rhombohedral ZrNb2WCN2 (R-3m) by ML-DFT-r2SCAN => room-temperature resistivity 29 μΩ-cm
ThCrSb$_{3}$ (#57) by ML-DFT-r2SCAN => room-temperature resistivity 54 μΩ-cm
Y$_{4}$Nb$_{2}$InTe$_{7}$ (#69) by ML-PBEsol+SOC => room-temperature resistivity 141 μΩ-cm
Pr$_{2}$Mg$_{3}$Zn$_{3}$ (#225) by ML-DFT-r2SCAN => room-temperature resistivity 36 μΩ-cm